ML-r²SCAN+rVV10 with HSE06 band edges gives Pd(111) on Mg2SiO4(100) (olivine structure) a ΦBn of 4.12 eV.
ML-r²SCAN+rVV10 with HSE06 band edges predicts that Cu(001) on top of scheelite-structured HfGeO4(001) has a ΦBn of 1.74 eV.
ML-r²SCAN+rVV10 with HSE06 band edges gives Cu(111) on top of Si3N4(10−10) (β-silicon nitride type) a ΦBn of 3.70 eV.
ML-r²SCAN+rVV10 with HSE06 band edges predicts that Ir(111) on top of C(110) (diamond type) has a ΦBn of 4.13 eV.
ML-r²SCAN+rVV10 with HSE06 band edges predicts that Re(0001) on HfO2(110) (polar orthorhombic hafnia structure) has a ΦBn of 2.58 eV.
ML-r²SCAN+rVV10 with HSE06 band edges gives CuPd(110) on top of Ca-terminated orthorhombic perovskite-structured CaZrO3(010) a ΦBn of 2.54 eV.
ML-r²SCAN+rVV10 with HSE06 band edges gives Au(001) on top of TiO2-terminated cubic perovskite-structured SrTiO3(001) a ΦBn of 0.68 eV.
ML-r²SCAN+rVV10 with HSE06 band edges predicts that Cr(110) on top of orthorhombic perovskite-structured LaGaO3(120) has a ΦBn of 1.78 eV.